# Learned estimates of DFT results for materials that may not exist

Q: What does ML-r²SCAN+rVV10 give for a film of CrB-type TaB (010) on α-Mg3Sb2 (10-11) (remark: this method failed a lab check)?
A: The work of separation is 2.44 J/m².